| Crystal | Symmetry | Method | Spectral reflectance R(λ) at 650 nm [%] |
|---|---|---|---|
| Bi₂Pd₅Ca | Immm | ML-DFT (r2SCAN) | 58.7 |
| Sr2Pd4CuSn3 | P-4m2 | ML-DFT (r2SCAN) | 65.4 |
| MnGaCu₆ | P6̄m2 | ML-DFT (r2SCAN) | 69.2 |
| Ga₈In₃Mg₄La₈Ca | Cmc2₁ | ML-DFT (r2SCAN) | 58.6 |
| OsRhSc | P6̄2m | ML-DFT (r2SCAN) | 61.4 |
| Pt₂Ir₇NiZn₂Ca₄ | P6̄m2 | ML-DFT (r2SCAN) | 63.0 |
| Ca4Mn2InGa10Ag9 | P-4m2 | ML-DFT (r2SCAN) | 68.6 |
| Bi₂AgGa₄Ti | P1̄ | ML-DFT (r2SCAN) | 65.1 |